{"compound": "monoclinic AuBAl4Te8", "space_group": "C2", "method": "ML-r²SCAN", "remark": "without LO-TO splitting", "highest optical phonon frequency at Γ [1/cm]": 461}
{"compound": "tetragonal RhAsO4", "space_group": "P4/mmm", "method": "ML-r²SCAN", "high-frequency dielectric constant": 7.4}
{"compound": "tetragonal KLaVO4", "space_group": "P4/nmm", "system": "V–K antisite pair, charge: 0", "method": "ML-r²SCAN", "formation energy of a close antisite pair [eV]": 4.2}
{"compound": "amorphous 63.9SiO2·20.5Nb2O5·15.7ZrO2", "method": "ML-r2SCAN+rVV10", "remark": "a learned potential made the glass", "mass per unit volume [g/cm^3]": 3.3}
{"compound": "orthorhombic KGdMo2O8", "space_group": "Pccm", "method": "ML-r2SCAN+U", "predicted band gap [eV]": 3.9}
{"compound": "MgHgTe2", "space_group": "I-42d", "system": "at 300 K", "method": "ML-r2SCAN+rVV10", "lattice thermal conductivity without isotope scattering [W m-1 K-1]": 0.7}
{"compound": "Sm3Ge6N11", "space_group": "P4bm", "method": "ML-r²SCAN", "remark": "4f levels left out", "predicted band gap [eV]": 3.2}
{"compound": "orthorhombic TlPrTi2O6", "space_group": "Pmc2_1", "system": "(100) slab", "method": "ML-r²SCAN", "remark": "4f levels left out", "ionization potential [eV]": 5.4}
{"compound": "triclinic ZrTiPt2", "space_group": "P-1", "method": "ML-GGA-PBEsol", "compression modulus [GPa]": 189}
{"compound": "tetragonal UMn2Si2", "space_group": "I4/mmm", "system": "(112) slab", "method": "ML-RPBE", "DFT-RPBE adsorption energy E_ads of N [eV]": -1.3}
{"compound": "CaTa4O11(10-12) (P6_322)/Cu2ZnSnSe4(001) (I-4), coincidence cell 4", "method": "ML-r2SCAN+rVV10", "remark": "this method failed a lab check", "interfacial work of separation [J/m2]": 0.9}
{"compound": "amorphous 80.7SnO2·6.1Na2O·8.8GeO2·4.4In2O3", "method": "ML-r2SCAN+rVV10", "remark": "a learned potential made the glass", "Young modulus [GPa]": 111}
{"compound": "AgSc4AlTe8", "space_group": "P-42m", "system": "at 300 K", "method": "ML-r2SCAN+rVV10", "lattice thermal conductivity without isotope scattering [W m-1 K-1]": 1.7}
{"compound": "amorphous Sb81Al19 oxide", "method": "ML-r²SCAN", "remark": "a learned potential made the glass", "formation energy E_f [eV per atom]": -2.0}
{"compound": "PtGe(001) (Pnma)/PdP2O6(010) (Pmna) interface, coincidence cell 2", "method": "ML-r2SCAN+rVV10 with HSE06 band edges", "remark": "this method failed a lab check", "n-type SBH [eV]": 1.9}
{"compound": "hexagonal ZnTe", "space_group": "P6_3mc", "system": "(10-10) slab, from the bulk band edges", "method": "ML-HSE06", "ionization potential [eV]": 5.6}
{"compound": "orthorhombic Mg2ScPN4", "space_group": "Pmn2_1", "method": "ML-GW (G0W0@r2SCAN)", "predicted band gap [eV]": 4.8}
{"compound": "tetragonal BaFe2S4", "space_group": "P4/nbm", "system": "(210) slab", "method": "ML-r²SCAN", "surface energy [J/m2]": 0.4}
{"compound": "LaScO3/K0.5Na0.5Ta0.5Nb0.5O3 heterojunction (substrate: LaInO3(001))", "method": "an ML model of a dielectric-dependent hybrid + spin-orbit coupling", "remark": "this method failed a lab check", "VBM of LaScO3 relative to K0.5Na0.5Ta0.5Nb0.5O3 [eV]": -0.2}
{"compound": "Li3TaTl2Ga2O10", "space_group": "P2/m", "method": "ML-r²SCAN", "ΔH_f [eV per atom]": -1.9}
{"compound": "orthorhombic TiVSi", "space_group": "Pnma", "method": "ML-r²SCAN", "shear elastic modulus [GPa]": 101}
{"compound": "amorphous 81TiO2·19K2O", "method": "ML-r2SCAN+rVV10", "remark": "a learned potential made the glass", "mass per unit volume [g/cm^3]": 3.5}
{"compound": "trigonal Co2PdTe6", "space_group": "P-31m", "system": "(11-22) slab", "method": "ML-r²SCAN", "work function Φ [eV]": 4.9}
{"compound": "tetragonal Dy4Ir3Ga", "space_group": "P4/mmm", "method": "ML-r²SCAN", "remark": "4f levels left out", "predicted band gap [eV]": 0.0}